These calculated values have been blurred a little, so none is exact.

The binding energy (positive if they attract) (between neutral defects) for the complex formed by substitutional Ga on the Si site and substitutional Mg on the Si site (Ga(Si)–Mg(Si)) in 4H-SiC, according to approximate HSE, is about 0.76 eV.
Applied to the complex formed by substitutional Hf on the Ga site and substitutional Zr on the Ga site (Hf(Ga)–Zr(Ga)) in beta-Ga2O3, approximate HSE gives the binding energy (positive if they attract) (between neutral defects) as -0.01 eV.
The entry for the complex formed by interstitial H and interstitial N (H(i)–N(i)) in monoclinic HfO2 (remark: H_i–N_i can rearrange into a lower defect; N_i can rearrange into a lower defect) records the approximate HSE binding energy (positive if they attract) (between neutral defects) as 3.81 eV.
Turning to the complex formed by a C-on-Si antisite and substitutional O on the C site (C(Si)–O(C)) in 4H-SiC (No. 186), the approximate HSE binding energy (positive if they attract) (between neutral defects) amounts to 2.02 eV.
For the complex formed by substitutional W on the Hf site and substitutional Y on the Hf site (W(Hf)–Y(Hf)) in HfZrO4 (No. 7, chemically ordered alloy), the binding energy (positive if they attract) (between neutral defects) expected from approximate HSE is about 3.27 eV.
Modelling the complex formed by substitutional F on the O site and substitutional F on the O site (F(O)–F(O)) in wurtzite BeO (No. 186) with approximate HSE, one finds that the binding energy (positive if they attract) (between neutral defects) is about 2.0 eV.
In approximate HSE, the binding energy (positive if they attract) (between neutral defects) associated with the complex formed by substitutional Be on the In site and substitutional S on the P site (Be(In)–S(P)) in zinc-blende InP (No. 216) is 1.61 eV.
Using approximate HSE, we find that the binding energy (positive if they attract) (between neutral defects) for the complex formed by substitutional Al on the Hf site and substitutional Mg on the Hf site (Al(Hf)–Mg(Hf)) in o-HfO2 (No. 29) (remark: the host may rearrange around Al_Hf–Mg_Hf(0); the host may rearrange around Mg_Hf(0)) is 1.24 eV.
For the complex formed by substitutional N on the P site and substitutional Zn on the In site (N(P)–Zn(In)) in zinc-blende InP (No. 216), the approximate HSE binding energy (positive if they attract) (between neutral defects) is -0.28 eV.
